Properties predicted by machine learning for possibly hypothetical materials (not calculations)

tetragonal Li₂NaSbS₄ [P4̄2m, tetragonal] by ML-r²SCAN+rVV10 => formation energy from the elements -0.97 eV per atom